None of the values below was calculated or measured; each is a machine-learned estimate of what the named method would yield. Some random noise has been added.

For a single S interstitial sitting between the Ta film and the Si(110) surface (remark: an idealized interface), the ML-predicted DFT (r2SCAN) segregation energy per atom (most stable interface position minus a position inside the semiconductor) is -3.2 eV.
For the segregation energy (energy change on moving the dopant from inside the semiconductor to its most stable interface site) for Be occupying one Si site placed at the TiNi2Ga-on-Si(001) interface (remark: an idealized interface), the ML-predicted DFT (r2SCAN) value is -1.92 eV.
Next is Ga at a site normally held by Si in the interfacial region of ZrVSi (relaxed from COD 9008332)/Si(001) (remark: an idealized interface), where ML-predicted DFT (r2SCAN) puts the dopant segregation energy (best interface site relative to the semiconductor interior, negative if the interface is preferred) at -1.3 eV.
Using ML-predicted DFT (r2SCAN), we find that the interfacial segregation energy for a single Bi atom replacing Si sitting between the alpha-FeSi2 film and the Si(001) surface (remark: an idealized interface) is about -1.7 eV.
Property: segregation energy; system: a substitutional Al atom at the Si(001) face beneath a layer of PdGe (remark: an idealized interface); ML-predicted DFT (r2SCAN) value: -0.7 eV.
If you need the energy of segregation (dopant at the optimal interface site minus dopant in the semiconductor) for the Zn_Si substitutional defect where V2B3 meets Si(001) (remark: an idealized interface), ML-predicted DFT (r2SCAN) gives -2.6 eV.
As for Cd on Ge(001) with interstitial Ag at the interface (remark: an idealized interface), the dopant segregation energy (best interface site relative to the semiconductor interior, negative if the interface is preferred) with ML-predicted DFT (r2SCAN) comes out at -2.2 eV.
Property: segregation energy; system: Be on the Si sublattice at the SiGe(110) face beneath a layer of Ti2Pd3 (relaxed from COD 1522188) (remark: an idealized interface); ML-predicted DFT (r2SCAN) value: -1.3 eV.
Using ML-predicted DFT (r2SCAN), we find that the segregation energy (negative when the best interface site is more stable than a site inside the semiconductor) for an interface between MgIn (relaxed from COD 1538230) and Si(001) containing interstitial Mn (remark: an idealized interface) is -1.8 eV.
The dopant segregation energy (positive if the dopant prefers the semiconductor interior to every interface site) for substitutional Zn at the buried interface of Ca5Ge3-covered Ge(001) (remark: an idealized interface), according to ML-predicted DFT (r2SCAN), is about -1.4 eV.
